Estimates for ideal, clean interfaces

Calculations on a film of potassium (110) on iridium oxide (100) with surrogate r2SCAN+rVV10 yield a work of interfacial separation of 2.28 J m⁻².
With surrogate r2SCAN+rVV10, we obtain for a film of TaRu (110) on Y6WO12 (10-11) (remark: this method failed a lab check: work of separation) a work of interfacial separation of 2.64 J m⁻².
Calculations on Cmcm ScGe(111) on P6/mmm ScB2(10-11) with surrogate r2SCAN+rVV10 yield a work of interfacial separation of 2.68 J m⁻².
Calculations on a film of PmPo (100) on lead sulfide (100) with surrogate r2SCAN+rVV10 (remark: this method failed a lab check: work of separation) yield a work of interfacial separation of 0.8 J m⁻².
With surrogate r2SCAN+rVV10, we obtain for P63/mmc C(0001) on Fm-3m TbAs(100) a work of interfacial separation of 0.09 J m⁻².
With surrogate r2SCAN+rVV10, we obtain for a film of cubic tantalum nitride (100) on lanthanum oxytelluride (103) (remark: this method failed a lab check: work of separation) a work of interfacial separation of 1.29 J m⁻².
Calculations on a film of YCo5 (0001) on rubidium oxide (111) with surrogate r2SCAN+rVV10 (remark: this method failed a lab check: work of separation) yield a work of interfacial separation of 0.67 J m⁻².
With surrogate r2SCAN+rVV10, we obtain for I4/mmm In(001) on Pnma Ca3AsN(100) (remark: this method failed a lab check: work of separation) a work of interfacial separation of 1.03 J m⁻².
Calculations on a film of Pd7Se2 (001) on zinc gallium selenide (100) with surrogate r2SCAN+rVV10 (remark: this method failed a lab check: work of separation) yield a work of interfacial separation of 1.18 J m⁻².
Calculations on a film of PrMg (100) on Sr4As2O (001) with surrogate r2SCAN+rVV10 (remark: this method failed a lab check: work of separation) yield a work of interfacial separation of 0.89 J m⁻².
Calculations on the iron (110)/antimony trioxide (100) (valentinite structure) interface with surrogate r2SCAN+rVV10 (remark: this method failed a lab check: a work of adhesion's change between two substrates) yield a work of separation (WoS) of 0.98 J m⁻².
With surrogate r2SCAN+rVV10, we obtain for a film of silver gallium telluride (110) on hafnium silicate (110) a work of interfacial separation of 0.37 J m⁻².